Estimated by a model fitted to DFT

[ML-r²SCAN+rVV10] R-3m MoB2(01-12) on Pmn21 WTe2(001): separation work = 1.23 J/m²
[ML-r²SCAN+rVV10] TaMoN(001) [P4/nmm] on InP(100) [F-43m] (remark: this method failed a lab check: work of separation): separation work = 1.26 J/m²